We used a machine-learned model to estimate what the named method would give for every value below; these are not calculations or measurements. Some random noise has been added.

Checked the ML-HSE06 pair binding energy (energy of the isolated neutral defects minus that of the neutral pair) for SiGe, ordered as zinc blende (the real alloy is random) containing a single vanadium atom replacing Si and an extra Na atom between lattice sites as nearest neighbours and got 0.5 eV.
For an extra C atom between lattice sites and a single Pd interstitial in adjacent positions in the monoclinic HfO2 lattice (remark: all defects neutral), the pair binding energy expected from ML-HSE06 is 2.7 eV.
In this work, the relaxed separation work for a film of In(101) on fluorite-type BaF2(111) with a sheet density of 1.1e15 F atoms per cm² at the interface (remark: not checked against measurements) at the ML-r2SCAN level is about 0.5 J/m2.
As for one Sb atom in place of a host Al atom directly beside Na at a site normally held by Al in θ-Al2O3, the binding energy (separated minus paired, all defects neutral) with ML-HSE06 comes out at about 7.1 eV.
Going by ML-r2SCAN, the segregation energy (final minus initial energy as the dopant leaves the semiconductor interior for the best interface site) for interstitial vanadium at the junction of PdGe and Si(111) (remark: an idealized interface) should be about -1.7 eV.
Modelling substitutional Co on the Ge site paired with the Na interstitial at nearest-neighbour distance in Ge (Fd-3m) with ML-HSE06, one finds that the association energy (energy released on pairing, with all species neutral) is 1.3 eV.
Note that the ML-HSE06 pair stabilization energy (energy saved by combining two neutral defects into a neutral complex) for the nearest-neighbour pair of Ta on the Zn sublattice and the Au_Zn substitutional defect in zinc-blende ZnTe is about 1.88 eV.
At the ML-HSE06 level, the binding energy (neutral pair relative to its separate neutral parts, positive if bound) for S at an interstitial site paired with a single Sb atom replacing Ge at nearest-neighbour distance in Ge is about 0.27 eV.
The ML-r2SCAN bulk-to-interface transfer energy (dopant energy at the best interface site minus that in the semiconductor) for an extra N atom between lattice sites at the interface of Si(111) with an overlayer of TiN (rock salt) (remark: an idealized interface) is about -2.5 eV.
Within the ML-r2SCAN approximation, the segregation energy (energy change on moving the dopant from inside the semiconductor to its most stable interface site) for substitutional Te on the Ge site where NiGa meets Ge(001) (remark: an idealized interface) takes the value about -2.27 eV.
